Estimates, from a fitted model

For each compound: ML-estimated bandgap [electronvolts]; ML-estimated high-frequency dielectric constant
CuBiMo0.1Se0.9O 0.78 13.2
Lu0.25Tb0.75VO4 3.55 3.98
Ca3In2O6 3.76 3.64
YAs2 0.60 15.5
KBeAs 1.64 6.2
Ba1.6Sr0.4SiS4 3.86 4.71
GeS4Sr2 3.11 4.71
CdAg2GeSe4 1.42 7.5
La0.7Sm0.3BiW2O9 3.38 4.92
Rb0.06Na0.94S 2.23 3.43
KMg3MnAlTe6 2.34 5.6
Mg0.2Sr1.8GaNbO6 3.77 4.28
Mo3B9Se22 1.71 6.4
Cu0.92Ni0.08Cl2 2.10 4.14
RbAgCl4 2.11 3.33
Cu1.001Ga4.386Se8.513O0.1 1.67 7.1
Al1.1In0.9Se3 2.42 5.8
WSe1.72Te0.28 1.46 12.7
Bi0.92Cr0.08TaO4 2.93 5.4
CsGaPb2Se6 1.55 7.0
Ga0.9Hg0.1Sb0.9S0.1 0.61 14.4
BaTm2S4 2.87 5.4
C8Na12Ag2CdN16 (P-1, triclinic) 3.38 2.94
Al0.9In0.1N (P63mc, hexagonal) 4.95 4.34
Rb3OBr0.95I0.05 2.46 2.73
Ga3Cd3Sb5Rh2Se11 1.25 11.2
MoAlO4 1.86 5.2
RbIn0.8Al0.2S2 3.16 3.97
Cd2.7Hg0.3TaO6 3.07 4.40
Pr0.9Nd0.1CoO3 0.86 6.2
Na3AlO3 4.65 2.40
CsIn2AgSe4 1.58 5.4